| Compound | Symmetry | Case | Theory | Remark | Result |
|---|---|---|---|---|---|
| SrLiSeF | P4/nmm | H_i center | ML-r2SCAN with HSE06 band edges | further charges may be stable | acceptor level (1-/0) above E_v 2.1 eV |
| Rh2InAs | P2_1/c | (010) face | an ML model of the study of adsorption in HSE06 (starting from r2SCAN's structures) | - | ΔE_F* (HSE06) -0.2 eV |
| Na2Cr2SnO6 | C2/m | - | ML-r2SCAN+U | - | electron effective mass 2.3 m_0 |
| In0.5625Al0.4375As0.5625P0.4375/In0.875Ga0.125As0.5625P0.4375 heterojunction (substrate: InP(110)) | - | - | ML-HSE06 with spin–orbit coupling | this method failed a lab check | valence band offset (first layer relative to the second layer) -0.3 eV |